Learned estimates of DFT results for materials that may not exist (not calculations):

## orthorhombic AgPdSnSe₄ (Imma, no. 74)
ML-r2SCAN results
predicted band-gap energy: 0.00 eV

## interface of Ag₀.₅Na₀.₅NbO₃ with PbGe₀.₇₅Hf₀.₂₅O₃, (001) orientation, at the in-plane lattice constant of K₀.₅Ag₀.₅NbO₃
an ML model of a dielectric-dependent hybrid+SOC results
remark: this method failed a lab check
valence band offset ΔEv (positive if lower in PbHf₀.₂₅Ge₀.₇₅O₃): -0.22 eV

## orthorhombic TmPSe (010) surface (Pnma, no. 62)
ML-r²SCAN+rVV10 results
surface energy: 0.93 J/m2

## hexagonal YPt₂ (P6₃/mmc, no. 194)
ML-r2SCAN results
shear modulus G: 62 GPa

## interface of Ga₀.₄₃₇₅In₀.₅₆₂₅As with In₀.₆₂₅Al₀.₁₈₇₅Ga₀.₁₈₇₅As₀.₁₂₅Sb₀.₈₇₅, (110) orientation, at the in-plane lattice constant of In₀.₁₂₅Ga₀.₈₇₅P
ML-HSE06+SOC results
remark: this method failed a lab check
valence band offset ΔEv (positive if lower in In₀.₆₂₅Al₀.₁₈₇₅Ga₀.₁₈₇₅As₀.₁₂₅Sb₀.₈₇₅): -0.94 eV

## amorphous Hf–Al–Si–O (21.3 at.% Hf, 9.8 at.% Al, 3.8 at.% Si and 65 at.% O)
ML-r²SCAN+rVV10 results
remark: a learned potential made the glass
Young's modulus: 142 GPa

## triclinic Sr₂ZnP₂ (010) surface (P1̄, no. 2)
ML-r2SCAN results
ionization energy: 3.01 eV

## amorphous Zr–Pb–Si–O (22.9 at.% Zr, 9.1 at.% Pb, 4.4 at.% Si and 63.6 at.% O)
ML-r2SCAN results
remark: a learned potential made the glass
εs: 20.5

## orthorhombic TiSi(001) contact to monoclinic AlWO₄(201̄)
ML-r²SCAN+rVV10 with HSE06 band edges results
remark: this method failed a lab check
n-type Schottky barrier: 0.32 eV

## interface of Ga₀.₆₈₇₅In₀.₃₁₂₅As with Al₀.₂₅Ga₀.₇₅As₀.₈₁₂₅Sb₀.₁₈₇₅, (001) orientation, at the in-plane lattice constant of Al₀.₇₅Ga₀.₂₅As
ML-HSE06+SOC results
remark: this method failed a lab check
conduction band offset ΔEc (positive if lower in In₀.₃₁₂₅Ga₀.₆₈₇₅As): 0.52 eV

## monoclinic KLi₃WS₄ (P2₁, no. 4)
ML-r²SCANh results
formation energy: -1.22 eV per atom

## monoclinic SrNiAu₁₁ (C2/m, no. 12)
ML-r2SCAN results
shear modulus G: 23.2 GPa